# Neural-network predictions for known or invented materials (not simulated directly)

At the ML-r²SCAN level, Al7InGa4As12 (P21212) shows a binding energy of the hole polaron of 10.5 meV.